ML-DFT-r2SCAN gives a-GaSe (atomic ratio Ga:Se = 14:86) (remark: a learned potential made the glass) an ε(0) of 10.

ML-DFT-r2SCAN gives Hf6As2P3N (space group P4mm) an estimated VBM–CBM gap of 0.0 eV.

ML-DFT-r2SCAN predicts that KCaVO4 (space group No. 63) has a m_h* of 2.9 mₑ.

ML-r2SCAN+rVV10 gives NiMnTe3 (2L) (remark: this method failed a lab check) a work of separation of 0.46 J m⁻².

ML-r2SCAN with HSE06's shift gives amorphous Al62Ti20B18 oxide (remark: a learned potential made the glass; this method failed a lab check) an estimated Tauc gap of 4.3 eV.

ML-DFT-r2SCAN predicts that YNb2Fe24 (space group Cmc21) has a bulk modulus of 150 GPa.

ML-DFT-r2SCAN gives a neutral Ga vacancy in Pd5Ga3 (space group Pbam) (Ga-rich) a ΔE_f of 1.5 eV.

ML-DFT-r2SCAN predicts that a LuMgAu2Ge2(1 1 2) slab (space group No. 115) has a vacuum work function of 4.3 eV.

ML-DFT-r2SCAN gives a Ca2RuSi2(2 0 1) slab (space group No. 12) a vacuum work function of 2.6 eV.

ML-DFT-r2SCAN predicts that MgAuCl (space group Cmc21) has a plasma frequency of 2.2 eV.

ML-DFT-r2SCAN gives a SrTiSiO5(1 0 0) slab (space group No. 15) an E_vac − E_VBM of 6.5 eV.

ML-r2SCAN+rVV10 gives ζ-Fe2N-type W2C(101) on hexagonal WS2(0001) (remark: this method failed a lab check) a work of separation of 1.5 J m⁻².